Machine-learning estimates, not calculations

We ran ML-HSE06 on Be on Hf's site next to P on O's site in monoclinic HfO2 and found that its energy gain upon Be_Hf(0) + P_O(+5) → Be_Hf–P_O(+5) is 5.47 eV. When Pd(i) with charge +1 in Ga2O3 (β-phase) is calculated with ML-r2SCAN, the migration barrier is 0.26 eV. We ran surrogate HSE06 on a Hf_Zr substitution next to Lu replacing a Zr atom in m-ZrO2 and found that its binding energy, neutral complex from neutral partners is 0 eV. We ran ML-DFT-HSE06 on a complex of Li in an interstitial position and a vanadium dopant on a Si site in 4H-SiC (P6₃mc, #186) (remark: shallow levels aren't counted) and found that its (+/2+) defect level above the top of the valence band is 0.63 eV. We ran ML-estimated HSE06 on substitutional P on the O site in the first coordination shell of a single Ba atom replacing Ti in rutile TiO2 (remark: shallow levels aren't counted) and found that its -1/-3 thermodynamic level (from VBM) is 2.44 eV. We ran ML-predicted r2SCAN on vacancy-mediated As_O (V_O partner) in the -1 charge state in Al2O3 (C2/m) (θ-phase) and found that its kinetic barrier to long-range diffusion is 4.2 eV. When a gallium vacancy beside a selenium atom occupying an arsenic site in CuAu-I ordered InGaAs2 (P-4m2) (an ordered alloy) is calculated with ML-predicted HSE06 (remark: shallow levels aren't counted), the energy of the 0/-1 transition above the valence band top is 0.08 eV. When interstitial Li next to interstitial Na in diamond cubic Si is calculated with surrogate HSE06 (remark: shallow levels aren't counted), the ε(+2/0) measured down from the conduction band edge is 0.16 eV. We ran ML-HSE06 on the C-on-Ge substitution with one Ge atom in an interstitial position as its nearest neighbour in rutile GeO2 (P42/mnm) (remark: shallow levels aren't counted) and found that its +1/-1 level relative to the VBM is 3.67 eV. When the C_Ga-Ti_Ga pair in wurtzite GaN (P63mc) is calculated with ML-estimated HSE06, the binding energy (positive if they attract) (Fermi level at the valence band's top) is -0.16 eV. We ran ML-predicted HSE06 on the nearest-neighbour pair of Se substituting for O and Mg occupying one In site in bixbyite In2O3 and found that its fixed-charge binding energy (q = +1) is 1.53 eV. When the Fe_i-K_i complex in C (Fd-3m) is calculated with estimated HSE06 (remark: shallow levels aren't counted), the +1/0 thermodynamic level below the CBM is 1.82 eV. When B in place of one Cu atom paired with Mg on the Cu site in cuprite Cu2O is calculated with ML-HSE06, the association energy for B_Cu(0) + Mg_Cu(+1) → B_Cu–Mg_Cu(+1) is 0.51 eV. When the 1NN complex of Sb occupying one Al site with an extra K atom between lattice sites in wurtzite AlN is calculated with ML-estimated HSE06, the binding energy (positive if they attract) (between neutral defects) is 1.34 eV.